Provenance: each value below was estimated by a machine-learned model emulating the named method, and none was calculated or measured. Some random noise has been added.

Next is Se on O's site next to interstitial Ru in cubic Sc2O3 (Ia-3), where ML-estimated HSE06 puts the pairing energy (neutral defects, positive = bound) at 0.01 eV.
ML-estimated r2SCAN interface segregation energy (lowest-energy interface site minus semiconductor bulk site) for In occupying one Si site at the interface of Si(110) with an overlayer of HfW2 (relaxed from COD 1538989) (remark: an idealized interface): about -1.1 eV.
Property: energy of segregation (dopant at the optimal interface site minus dopant in the semiconductor); system: PdGa on Si(111) with interstitial Au at the interface (remark: an idealized interface); ML-estimated r2SCAN value: -2.12 eV.
With the ML-estimated r2SCAN functional, the solute segregation energy (energy with the dopant at its preferred interface site less that with it in the semiconductor) for one Ta atom in an interstitial position at the ZrN (rock salt)/Ge(001) interface (remark: an idealized interface) works out to about -2.84 eV.
In the case of Hf on Ge's site next to interstitial Cu in diamond-cubic Ge (Fd-3m), the binding energy (positive if they attract) (between neutral defects) from ML-estimated HSE06 is about 1.2 eV.
The entry for Re on Ge(110) with interstitial Al at the interface (remark: an idealized interface) records the ML-estimated r2SCAN dopant segregation energy as about -3.2 eV.
The segregation energy (energy change on moving the dopant from inside the semiconductor to its most stable interface site) obtained with ML-estimated r2SCAN for the NiZn/Si(001) heterointerface hosting one Nb atom in an interstitial position (remark: an idealized interface) is -2.1 eV.
Based on ML-estimated HSE06, the association energy (neutral pair from neutral constituents, positive if bound) for the Fe-vacancy pair (Fe(i)–V(O)) in baddeleyite (ZrO2) is estimated at about 1.6 eV.
The ML-estimated HSE06 number for the pairing energy (neutral defects, energy released on pairing) of the yttrium–arsenic complex (YLa–AsO) in rhombohedral LAO is about 0.5 eV.
